Every entry in this file is a machine-learned estimate of what the listed functional would return, not a calculated or measured result. Some random noise has been added.

Next is a single Ag interstitial and H at a site normally held by O side by side in ZnO (remark: all defects neutral), where surrogate HSE06 puts the defect-pair binding energy at about 2.1 eV.
The surrogate HSE06 prediction for the pair stabilization energy (energy saved by combining two neutral defects into a neutral complex) of monolayer WS2 with an added Ru atom on top of the layer sitting right next to an extra Zr atom on the monolayer is 2.6 eV.
The surrogate HSE06 complex binding energy (sum of the two neutral formation energies minus that of the neutral pair) for the Hf-on-Si substitution and the N-on-C substitution side by side in 3C-SiC is about 1.1 eV.
In the case of the 1NN complex of In substituting for Zr with a vacancy left by a missing O atom in ZrO2, the neutral binding energy (referenced to the two isolated neutral defects, positive if pairing is favoured) from surrogate HSE06 is 4.3 eV.
What does surrogate HSE06 give for the neutral-pair binding energy of interstitial Na directly beside one Bi atom in place of a host Ti atom in tetragonal SrTiO3? 1.0 eV.
Surrogate HSE06 predicts the pair binding energy (energy of the isolated neutral defects minus that of the neutral pair) for the Ba_W substitutional defect next to an extra Pt atom between lattice sites in bulk 2H-WSe2 to be 1.8 eV.
Surrogate HSE06 predicts the binding energy (energy released when two neutral defects form a neutral pair) for a pair of adjacent defects in HfZrO4 comprising one Al atom in an interstitial position and a single Fe atom replacing Hf to be 6.54 eV.
The table lists the surrogate HSE06 defect-pair binding energy (all species neutral, positive for attraction) for a complex of the Cr_i defect and Ru at an interstitial site at nearest-neighbour separation in ZnSe as 2.57 eV.
Surrogate HSE06 | bulk 2H-WSe2 with Ga on the W sublattice sitting right next to S substituting for Se (remark: all defects neutral) | binding energy | 0.7 eV
For P at a site normally held by Se next to interstitial Pd in ZnSe (F-43m), the pairing energy (isolated neutral defects minus neutral pair, positive if bound) expected from surrogate HSE06 is about 2.4 eV.
Turning to the nearest-neighbour pair of a vacant Al site and one Ti atom in place of a host Al atom in rhombohedral LaAlO3, the surrogate HSE06 neutral binding energy (referenced to the two isolated neutral defects, positive if pairing is favoured) amounts to 3.9 eV.
For interstitial H and Zr at a site normally held by Zn in adjacent positions in the crystalline InGaZnO4, with Ga and Zn ordered in rows lattice, the binding energy (neutral pair relative to its separate neutral parts, positive if bound) at the surrogate HSE06 level of theory is 0.7 eV.
With surrogate HSE06, the defect-pair binding energy (all species neutral, positive for attraction) for the As_Y substitutional defect next to an interstitial W atom in bixbyite Y2O3 is 3.41 eV.
Entry for the first-neighbour pair formed by the Sc interstitial and Sb at a site normally held by As in InGaAs2 (P-4m2): surrogate HSE06 binding energy (cost of moving the two defects far apart, all species neutral) = about 0.05 eV.
Using surrogate HSE06, we find that the binding energy (cost of moving the two defects far apart, all species neutral) for Se at a site normally held by C and a single In atom replacing Si side by side in 4H-SiC is about 3.1 eV.
Surrogate HSE06 predicts the defect-pair binding energy (all species neutral, positive for attraction) for a vacancy on the Ti sublattice and B substituting for Ti in adjacent positions in the SrTiO3 (I4/mcm) lattice to be -1.03 eV.
If surrogate HSE06 is used for the nearest-neighbour pair of substitutional N on the C site and Ni at a site normally held by C in C (Fd-3m), the resulting defect-pair binding energy (all species neutral, positive for attraction) is 4.8 eV.
The predicted pairing energy (isolated neutral defects minus neutral pair, positive if bound) for the nearest-neighbour pair of a single Cr interstitial and the Si_O substitutional defect in rutile TiO2, using surrogate HSE06, is about 0.71 eV.
